LaIr2Ru7 intermetallic [R3m, rhombohedral] was studied in ML-r2SCAN, where its real permittivity ε′ at 633 nm equals -12.
Within ML-r²SCAN+rVV10, the cobalt indium nitride Co3InN [Pm-3m, cubic] is found to have a magnitude of the spin polarisation of the Fermi-level density of states of 49 %.